Estimates, from a fitted model

# ML-estimated linear thermal expansion coefficient [10⁻⁶/K]; ML-estimated formation enthalpy [eV atom⁻¹]
C2/c Br2Se7 | 36.5, -0.06
Sr2Ti2Si3 | 12.0, -0.57
KBe2TlF6 | 25.1, -3.1
P4Co3Cu2O14 | 9.9, -2.0
Ce0.7Sm0.3O1.75 | 10.8, -3.8
Y2Mn0.7Fe16.3N3.1 | 10.4, -0.23
ZrGe | 9.9, -0.9
Zr0.75Y0.25O1.962 | 8.9, -3.8
MnIr10P3 | 8.2, -0.34
P4mm PbTi0.88V0.12O3 | 6.2, -2.5
Fe1.92Re0.08N0.658C0.262 | 15.9, -0.05
Fm-3m Sr2DyTaO6 | 7.5, -3.5
SbCrS4 | 11.2, -0.51
Ia-3 Tm0.07Y1.93O3 | 8.5, -3.9
Ni4W3 | 7.9, -0.05
CaMg(GeO3)2 | 9.0, -2.6
NbGeHf4 | 8.3, -0.47
Hf0.48Ce0.52O2 | 8.3, -3.8
W0.91Nb0.09 | 5.0, -0.04
Ca0.9Mn0.1O | 12.6, -3.1
B2Ir | 6.9, -0.17
Si1.99FeGe0.01 | 8.0, -0.33
Pb(IO)2 | 23.0, -0.77
Ni1.6Cu2.4Pt | 13.1, -0.08